Task: estimate the ML-r2SCAN result for the cubic Cl1 K1 O4(100) surface (F-43m).
Answer: ionization potential 7.5 eV

Task: estimate the ML-r2SCAN+rVV10 result for rhombohedral Cl6 Li1 Na2 Sc1 (R3).
Answer: electron effective mass 16 mₑ

Task: estimate the ML-r2SCAN+rVV10 result for the Ta2Ni(110) (I4/mcm)/Ag2F(10-10) (P-3m1) interface (remark: this method failed a lab check).
Answer: work per unit area to separate the interface into two free surfaces 3.9 J/m2

Q: What does ML-HSE06 give for tetragonal Ge1 In1 O6 Ta1 (P42nm)?
A: The optical permittivity ε_opt is 4.3.

Q: What does ML-r2SCAN+rVV10 with HSE06 band edges give for Pt(111) on YF3(111) (β-YF3 structure)?
A: The electron injection barrier is 5.3 eV.

Task: estimate the ML-HSE06 result for tetragonal Al2 Cu1 Na1 Te4 (I-42m).
Answer: predicted energy band gap 1.6 eV

Task: estimate the ML-r2SCAN result for the Ti host with Re solute at T = 700 K.
Answer: free energy of solute segregation to grain boundaries -0.4 eV

Q: What does ML-HSE06 give for tetragonal Ga4 Sn2 Ti5 Zr5 (I4/mcm)?
A: The predicted energy band gap is 0.0 eV.

Q: What does ML-r2SCAN give for rhombohedral Ca1 Ge1 La2 O6 (R-3) (300 K)?
A: The lattice thermal conductivity κ_pure of isotopically pure material is 1.9 W/mK.

Task: estimate the ML-r2SCAN+rVV10 result for the tetragonal Al1 As2 Au3 Cd6 Th12(102) surface (P4/mmm).
Answer: γ_surf 1.3 J/m2

Task: estimate the ML-r2SCAN result for rhombohedral Ca1 La2 O6 Sn1 (R3).
Answer: static relative permittivity 20

Q: What does ML-HSE06+D3 give for monoclinic O12 Se1 W3 (P21/c)?
A: The heat of formation is -1.7 eV per atom.

Task: estimate the ML-r2SCAN+rVV10 with HSE06 band edges result for MoP(0001) (P-6m2) on top of CuGaTe2(103) (I-42d) (remark: this method failed a lab check).
Answer: electron injection barrier 0.9 eV

Task: estimate the ML-r2SCAN+rVV10 result for the Sc4C3(110) (I-43d)/Cu(111) (Fm-3m) interface, fit 4 (remark: this method failed a lab check).
Answer: work per unit area to separate the interface into two free surfaces 2.8 J/m2

Task: estimate the ML-r2SCAN result for tetragonal Bi1 In1 Ti1 (P4/nmm).
Answer: G-modulus 24 GPa

Task: estimate the ML-r2SCAN result for the hexagonal Cu1 Si1 Y1(10-12) surface (P63/mmc).
Answer: work function φ 3.6 eV

Q: What does ML-HSE06+D3 give for orthorhombic As1 Ga1 Mg1 S1 (Pca21)?
A: The heat of formation is -0.9 eV per atom.

Q: What does ML-r2SCAN+rVV10 give for cubic Cd2 N1 Zr4 (Fd-3m)?
A: The compression modulus is 126 GPa.

Task: estimate the ML-r2SCAN result for orthorhombic Al1 In1 Ti1 (Imma).
Answer: plasma frequency 2.1 eV

Task: estimate the ML-r2SCAN+rVV10 with HSE06 band edges result for Sn(100) (I41/amd) on top of RbCl(100) (Fm-3m) (remark: this method failed a lab check).
Answer: electron injection barrier 2.9 eV

Q: What does ML-r2SCAN+rVV10 give for the monoclinic KNd5O7(OH)2·H2O(100) surface (P21/c) (from the bulk band edges) (remark: 4f levels left out)?
A: The ionization potential is 4.5 eV.

Task: estimate the ML model of a learned potential result for amorphous Sb36Se16Ta3S45.
Answer: volumetric mass density 4.4 g/cm³

Q: What does ML-r2SCAN give for amorphous Ta0.52Ti0.48O1.588N0.448 (remark: a learned potential made the glass)?
A: The low-frequency dielectric constant is 27.

Task: estimate the ML-r2SCAN+rVV10 result for the HfSe2(0001) (P-3m1)/Sb2Se3(100) (Pnma) interface (remark: this method failed a lab check).
Answer: work per unit area to separate the interface into two free surfaces 0.2 J/m2